Surrogate-model predictions

Task: estimate the ML-estimated HSE result for a complex of a vacant hafnium site and a beryllium substitutional on hafnium (Va(Hf)–Be(Hf)) in HfO2 [Pca21, no. 29] (remark: shallow levels aren't counted).
Answer: (-/0) thermodynamic transition level above the valence band edge 1.58 eV